## LiCuCdGeS4 (No. 82), T/K = 300
ML-r2SCAN meta-GGA results
lattice thermal conductivity without isotope scattering: 5 W/(m·K)